- Zn2HgO3 [Cc], Co interstitial defect (Co_{i}): an ML model of the study of a defect (r2SCAN, against HSE06's band edges) (remark: further charges may be stable) ΔEf of the defect at midgap under optimal growth conditions for its formation 0.7 eV
- Mo3Y2O12(01-12) surface [R-3c]: ML-DFT (r2SCAN) valence band maximum below the vacuum level 8.3 eV